Surrogate-model predictions for possibly hypothetical materials (not first-principles results)

Calculations on a-Zn58Ir42 (at.%) with ML-r²SCAN (remark: a learned potential made the glass; the modulus is about 15% above a fully relaxed glass's) yield a Young's modulus of 116 GPa. Calculations on a-Fe63Hf22Sb15 (at.%) with ML-r²SCAN (remark: a learned potential made the glass; the modulus is about 15% above a fully relaxed glass's) yield a Young's modulus of 106 GPa. Calculations on non-crystalline As40Te16S44 (at.%) with ML-r2SCAN+rVV10 (remark: a learned potential made the glass) yield a Young's modulus of 16 GPa. Calculations on non-crystalline (In2O3)0.493(SiO2)0.299(GeO2)0.209 with ML-r2SCAN+rVV10 (remark: a learned potential made the glass) yield a Young's modulus of 93 GPa. With ML-r²SCAN, we obtain for non-crystalline W55P5N40 (at.%) (remark: a learned potential made the glass; the modulus is about 15% above a fully relaxed glass's) a Young's modulus of 221 GPa. With ML-r2SCAN+rVV10, we obtain for amorphous C84H16 at 2.362 g/cm³ (remark: a learned potential made the glass) a Young's modulus of 312 GPa. Calculations on a-Ni68Al12P20 (at.%) with ML-r²SCAN (remark: a learned potential made the glass; the modulus is about 15% above a fully relaxed glass's) yield a Young's modulus of 126 GPa. Calculations on amorphous B92Hf8 with ML-r²SCAN (remark: a learned potential made the glass; the modulus is about 15% above a fully relaxed glass's) yield a Young's modulus of 245 GPa. Calculations on a-Zr57Co14Ta11B18 (at.%) with ML-r²SCAN (remark: a learned potential made the glass; the modulus is about 15% above a fully relaxed glass's) yield a Young's modulus of 98 GPa. With ML-r2SCAN+rVV10, we obtain for amorphous C51B22Ta27 at 2.628 g/cm³ (remark: a learned potential made the glass) a Young's modulus of 321 GPa. With ML-r2SCAN+rVV10, we obtain for non-crystalline (SnO2)0.443(HfO2)0.238(ZrO2)0.238(In2O3)0.081 (remark: a learned potential made the glass) a Young's modulus of 130 GPa. With ML-r2SCAN+rVV10, we obtain for non-crystalline Sn18As35Te47 (at.%) (remark: a learned potential made the glass) a Young's modulus of 23 GPa. With ML-r²SCAN, we obtain for a-Sc73Cu27 (at.%) (remark: a learned potential made the glass; the modulus is about 15% above a fully relaxed glass's) a Young's modulus of 55 GPa. Calculations on non-crystalline (Al2O3)0.61(Ta2O5)0.295(TiO2)0.095 with ML-r2SCAN+rVV10 (remark: a learned potential made the glass) yield a Young's modulus of 130 GPa. With ML-r2SCAN+rVV10, we obtain for amorphous Ge24As3Si73 (remark: a learned potential made the glass) a Young's modulus of 96 GPa. With ML-r2SCAN+rVV10, we obtain for non-crystalline Ga32Ge5Te58Se5 (at.%) (remark: a learned potential made the glass) a Young's modulus of 27 GPa.